Machine-learning estimates, not calculations

compound & functional & remark & work of separation [J/m²] \\
\hline
Fm-3m Pt(111) on Pm-3n V3Ge(110) & ML-r2SCAN+rVV10 & - & 6 \\
HoTl(100)/CuInS2(110) junction & ML-r2SCAN+rVV10 & this method failed a lab check: work of separation & 2.5 \\
NiAl(110)/trigonal GeO2(01-11) junction & ML-r2SCAN+rVV10 & this method failed a lab check: work of separation & 2.19 \\
CoAl(110)/bismite-structured Bi2O3(010) interface & ML-r2SCAN+rVV10 & this method failed a lab check: a work of adhesion's change between two substrates & 1.16 \\
Fm-3m Co2FeAl(110) on Fm-3m LaS(100) & ML-r2SCAN+rVV10 & - & 1.9 \\
Pm-3m VIr3(100) on P-6m2 NbN(10-11) & ML-r2SCAN+rVV10 & - & 5.06 \\
Ag(110)/Pb2ZrTiO6(110) [perovskite (100)] junction & ML-r2SCAN+rVV10 & this method failed a lab check: work of separation & 1 \\
Pd3Sn(110)/PrOI(001) junction & ML-r2SCAN+rVV10 & this method failed a lab check: work of separation & 0.62 \\
I41/amd LuPO4(100) on Fddd BaAu2P4(011) & ML-r2SCAN+rVV10 & - & 0.8 \\
ZrN(100)/InI(010) junction & ML-r2SCAN+rVV10 & this method failed a lab check: work of separation & 0.76 \\
Mo(110)/SnSe(100) (Pnma) junction & ML-r2SCAN+rVV10 & this method failed a lab check: work of separation & 2.21 \\
P-6m2 NbN(10-10) on P63/mmc AlTi4N3(0001) & ML-r2SCAN+rVV10 & - & 4.97 \\
Pbca HfO2(010) on Fm-3m NaF(100) & ML-r2SCAN+rVV10 & - & 0.83 \\
bcc W(111)/Ir2P(111) junction & ML-r2SCAN+rVV10 & - & 4.49 \\
Mg(0001) on Ga-ended Ti2GaC(0001) (211 MAX structure) & ML-r2SCAN+rVV10 & this method has passed no lab check, and failed one on pairs that react & 1.8 \\
Hf(0001) on Ti-ended TiB2(0001) (aluminium diboride structure) & ML-r2SCAN+rVV10 & this method has passed no lab check, and failed one on pairs that react & 4.44 \\
TiAl(110)/LaPb3(100) junction & ML-r2SCAN+rVV10 & - & 1.78 \\
P63/mmc Ta4AlC3(0001) on Fm-3m Co2MnGe(110) & ML-r2SCAN+rVV10 & - & 4.74 \\
Be(0001)/LaYO3(110) junction & ML-r2SCAN+rVV10 & this method failed a lab check: work of separation & 1.3 \\
Ba(110)/orthorhombic perovskite-structured YAlO3(100) interface & ML-r2SCAN+rVV10 & this method failed a lab check: a work of adhesion's change between two substrates & 0.94 \\
Li(111)/CaCN2(11-20) junction & ML-r2SCAN+rVV10 & this method failed a lab check: work of separation & 0.9 \\
Fm-3m Pd(111) on Fm-3m CaO(100) & ML-r2SCAN+rVV10 & this method failed a lab check: work of separation & 1.22 \\
Cr3C(011)/HoMg(100) junction & ML-r2SCAN+rVV10 & - & 3.62 \\
bcc W(111)/TlBiTe2(0001) junction & ML-r2SCAN+rVV10 & this method failed a lab check: work of separation & 1.51 \\